Estimated by a model fitted to DFT

ML-estimated r²SCAN+rVV10 run on SrCl2(111) [Fm-3m] covered by Y5Ge3(0001) [P6_3/mcm] (remark: this method failed a lab check: work of separation) finished: work of separation (WoS) = 0.8 J m-2
ML-estimated r²SCAN+rVV10 run on SnTe(110) [Fm-3m] covered by ZrN(100) [Fm-3m] (remark: this method failed a lab check: work of separation) finished: work of separation (WoS) = 1.2 J m-2
ML-estimated r²SCAN+rVV10 run on Pmmn Cu3Al(001) on I4/mmm ZrAl3(001) finished: work of separation (WoS) = 3 J m-2
ML-estimated r²SCAN+rVV10 run on F-43m NiMnSb(110) on Pnma LaScO3(001) (remark: this method failed a lab check: work of separation) finished: work of separation (WoS) = 1.9 J m-2
ML-estimated r²SCAN+rVV10 run on Nb3Pt(111) [Pm-3n] covered by Pt6Si5(001) [P2_1/m] finished: work of separation (WoS) = 4.5 J m-2
ML-estimated r²SCAN+rVV10 run on Bi2Te3(0001) [R-3m] covered by Ta5N6(0001) [P6_3/mcm] (remark: this method failed a lab check: work of separation) finished: work of separation (WoS) = 1.7 J m-2
ML-estimated r²SCAN+rVV10 run on YPO4(100) [I4_1/amd] covered by PbZrO3(011) [Pbam] finished: work of separation (WoS) = 0.9 J m-2
ML-estimated r²SCAN+rVV10 run on P63/mmc Zn(0001) on I-42d AgGaSe2(110) (remark: this method failed a lab check: work of separation) finished: work of separation (WoS) = 0.6 J m-2